According to ML-r²SCAN+rVV10, C16H9ClF3Ag3O2 (space group Pc, #7) has an electron effective mass of 3.5 m_0. According to ML-r2SCAN meta-GGA, Bi2AgAlTa2O10 (space group P2_1, #4) has an electron effective mass of 0.93 m_0. According to ML-r²SCAN+rVV10, HoTlS2 (space group R-3m, #166) has an electron effective mass of 0.88 m_0. At the ML-r²SCAN+U level, CuCr6Mn3Ta3Rb9O31 (space group Ama2, #40) shows an electron effective mass of 12.2 m_0. According to ML-r²SCAN+rVV10, ZnAg2GeTe3S (space group Cm, #8) has an electron effective mass of 0.149 m_0. At the ML-r²SCAN+rVV10 level, C11H8N3NiS4 (space group P-1) shows an electron effective mass of 10.3 m_0. At the ML-r2SCAN meta-GGA level, YNaSiO4 (space group Pnma, #62) shows an electron effective mass of 0.52 m_0. At the ML-r2SCAN meta-GGA level, GaHf3N5 (space group C2/m) shows an electron effective mass of 0.60 m_0. According to ML-r2SCAN meta-GGA, ZnTl2B2O5 (space group C2/c, #15) has an electron effective mass of 0.81 m_0. According to ML-r²SCAN+rVV10, Be14H10Cl2S2 (space group P2_1/c, #14) has an electron effective mass of 0.88 m_0. According to ML-r²SCAN+rVV10, ScYK2Se2S2 (space group P-4m2, #115) has an electron effective mass of 0.70 m_0. At the ML-r²SCAN+U level, Sc2FeYO6 (space group P2_1, #4) shows an electron effective mass of 26.7 m_0. According to ML-r2SCAN meta-GGA, PbTeO3 (space group Pm-3m) has an electron effective mass of 0.41 m_0. At the ML-r²SCAN+U level, Na2MnMo3O12 (space group P1) shows an electron effective mass of 5.4 m_0. According to ML-r²SCAN+rVV10, MgGa2Se4 (space group P-42m) has an electron effective mass of 0.191 m_0. According to ML-r²SCAN+U, SnMnZn2O6 (space group Imma, #74) has an electron effective mass of 1.53 m_0. At the ML-r2SCAN meta-GGA level, MnTe2 (space group Pa-3, #205) shows an electron effective mass of 1.27 m_0. At the ML-r²SCAN+rVV10 level, Al2Te5O13 (space group P-1) shows an electron effective mass of 1.55 m_0. According to ML-r²SCAN+rVV10, MgTl6Cl8 (space group Fm-3m, #225) has an electron effective mass of 0.46 m_0. According to ML-r²SCAN+rVV10, La4N2Te3 (space group C2/m, #12) has an electron effective mass of 0.79 m_0. At the ML-r2SCAN meta-GGA level, Ag3Cl2F (space group I4/mmm, #139) shows an electron effective mass of 0.34 m_0. At the ML-r2SCAN meta-GGA level, Al4CaO7 (space group Cmcm, #63) shows an electron effective mass of 0.45 m_0. According to ML-r2SCAN meta-GGA, ScSr2NF4 (space group R-3, #148) has an electron effective mass of 1.54 m_0. According to ML-r2SCAN meta-GGA, Ta2Hf2O9 (space group Amm2, #38) has an electron effective mass of 0.93 m_0.